{"formula": "amorphous Ta48Co40La12 oxide", "xc": "ML-r2SCAN+rVV10", "remark": "a learned potential made the glass", "Young's modulus [GPa]": 92}
{"formula": "a-Fe63B30Pt7", "xc": "ML-r2SCAN", "remark": "a learned potential made the glass; the modulus is about 15% above a fully relaxed glass's", "Young's modulus [GPa]": 188}
{"formula": "amorphous Ni54La46 oxide", "xc": "ML-r2SCAN+rVV10", "remark": "a learned potential made the glass", "Young's modulus [GPa]": 82}
{"formula": "non-crystalline SnO2-Ga2O3-ZnO (34.3 mol% ZnO and 18.3 mol% Ga2O3, balance SnO2)", "xc": "ML-r2SCAN+rVV10", "remark": "a learned potential made the glass", "Young's modulus [GPa]": 118}
{"formula": "non-crystalline Te61Ga18Sb11Ge10", "xc": "ML-r2SCAN+rVV10", "remark": "a learned potential made the glass", "Young's modulus [GPa]": 24.2}
{"formula": "amorphous Zn45Sn28Ge27 oxide", "xc": "ML-r2SCAN+rVV10", "remark": "a learned potential made the glass", "Young's modulus [GPa]": 97}
{"formula": "non-crystalline In2O3-Ga2O3-WO3 (18.7 mol% Ga2O3 and 13.1 mol% WO3, balance In2O3)", "xc": "ML-r2SCAN+rVV10", "remark": "a learned potential made the glass", "Young's modulus [GPa]": 104}
{"formula": "non-crystalline Se48Te29Mo23", "xc": "ML-r2SCAN+rVV10", "remark": "a learned potential made the glass", "Young's modulus [GPa]": 27.5}
{"formula": "non-crystalline MgO-ZrO2-Al2O3 (35 mol% ZrO2 and 13 mol% Al2O3, balance MgO)", "xc": "ML-r2SCAN+rVV10", "remark": "a learned potential made the glass", "Young's modulus [GPa]": 134}
{"formula": "amorphous Zr71Zn29", "xc": "ML-r2SCAN", "remark": "a learned potential made the glass; the modulus is about 15% above a fully relaxed glass's", "Young's modulus [GPa]": 75}
{"formula": "amorphous Si78B9Ca9Al4 oxynitride with 60% N", "xc": "ML-r2SCAN+rVV10", "remark": "a learned potential made the glass", "Young's modulus [GPa]": 156}
{"formula": "non-crystalline SnO2-MgO-In2O3-Ga2O3 (38.4 mol% MgO, 8.5 mol% In2O3 and 4.5 mol% Ga2O3, balance SnO2)", "xc": "ML-r2SCAN+rVV10", "remark": "a learned potential made the glass", "Young's modulus [GPa]": 126}
{"formula": "a-Ta76Cu24", "xc": "ML-r2SCAN", "remark": "a learned potential made the glass; the modulus is about 15% above a fully relaxed glass's", "Young's modulus [GPa]": 132}
{"formula": "non-crystalline Al0.6Hf0.4O1.13N0.38", "xc": "ML-r2SCAN+rVV10", "remark": "a learned potential made the glass", "Young's modulus [GPa]": 166}
{"formula": "non-crystalline Te45Hf40Ge15", "xc": "ML-r2SCAN+rVV10", "remark": "a learned potential made the glass", "Young's modulus [GPa]": 50.1}
{"formula": "non-crystalline La2O3-SiO2-Al2O3-TiO2 (23.9 mol% La2O3, 16.9 mol% Al2O3 and 16.9 mol% TiO2, balance SiO2)", "xc": "ML-r2SCAN+rVV10", "remark": "a learned potential made the glass", "Young's modulus [GPa]": 85}
{"formula": "amorphous Ti72Nb18La6Si4 oxide", "xc": "ML-r2SCAN+rVV10", "remark": "a learned potential made the glass", "Young's modulus [GPa]": 108}
{"formula": "amorphous W84Ni16 oxide", "xc": "ML-r2SCAN+rVV10", "remark": "a learned potential made the glass", "Young's modulus [GPa]": 40.2}
{"formula": "non-crystalline Se43Te42Fe15", "xc": "ML-r2SCAN+rVV10", "remark": "a learned potential made the glass", "Young's modulus [GPa]": 19.9}
{"formula": "non-crystalline SiO2-Al2O3-GeO2 (19.7 mol% GeO2 and 15.6 mol% Al2O3, balance SiO2)", "xc": "ML-r2SCAN+rVV10", "remark": "a learned potential made the glass", "Young's modulus [GPa]": 70}
{"formula": "non-crystalline H0.48Si0.24C0.17N0.11 (ρ = 1.337 g/cm³)", "xc": "ML-r2SCAN+rVV10", "remark": "a learned potential made the glass", "Young's modulus [GPa]": 34.6}
{"formula": "non-crystalline Al2O3-Ta2O5-Nb2O5 (23 mol% Ta2O5 and 21 mol% Nb2O5, balance Al2O3)", "xc": "ML-r2SCAN+rVV10", "remark": "a learned potential made the glass", "Young's modulus [GPa]": 115}
{"formula": "a-Ca68Mo16W16", "xc": "ML-r2SCAN", "remark": "a learned potential made the glass; the modulus is about 15% above a fully relaxed glass's", "Young's modulus [GPa]": 24.1}
{"formula": "non-crystalline ZnO-TiO2-Sc2O3-La2O3 (37.6 mol% TiO2, 5.5 mol% Sc2O3 and 5 mol% La2O3, balance ZnO)", "xc": "ML-r2SCAN+rVV10", "remark": "a learned potential made the glass", "Young's modulus [GPa]": 104}
{"formula": "non-crystalline Si0.67N0.33 (ρ = 2.540 g/cm³)", "xc": "ML-r2SCAN+rVV10", "remark": "a learned potential made the glass", "Young's modulus [GPa]": 158}
{"formula": "non-crystalline ZrO2/B2O3-doped SiO2 (9.8 mol% ZrO2 and 9.3 mol% B2O3)", "xc": "ML-r2SCAN+rVV10", "remark": "a learned potential made the glass", "Young's modulus [GPa]": 57}
{"formula": "non-crystalline Ta2O5-HfO2-Nb2O5 (33.3 mol% HfO2 and 6.7 mol% Nb2O5, balance Ta2O5)", "xc": "ML-r2SCAN+rVV10", "remark": "a learned potential made the glass", "Young's modulus [GPa]": 97}
{"formula": "a-Mg85Ba9Mo6", "xc": "ML-r2SCAN", "remark": "a learned potential made the glass; the modulus is about 15% above a fully relaxed glass's", "Young's modulus [GPa]": 34.8}
{"formula": "non-crystalline C0.83H0.17 (ρ = 2.298 g/cm³)", "xc": "ML-r2SCAN+rVV10", "remark": "a learned potential made the glass", "Young's modulus [GPa]": 286}
{"formula": "non-crystalline Al2O3-In2O3-SnO2-ZnO (29.1 mol% In2O3, 22.2 mol% SnO2 and 6.8 mol% ZnO, balance Al2O3)", "xc": "ML-r2SCAN+rVV10", "remark": "a learned potential made the glass", "Young's modulus [GPa]": 128}
{"formula": "non-crystalline Ga2O3-doped SiO2 (18.3 mol% Ga2O3)", "xc": "ML-r2SCAN+rVV10", "remark": "a learned potential made the glass", "Young's modulus [GPa]": 63}
{"formula": "non-crystalline N71P23Ni6", "xc": "ML-r2SCAN", "remark": "a learned potential made the glass; the modulus is about 15% above a fully relaxed glass's", "Young's modulus [GPa]": 88}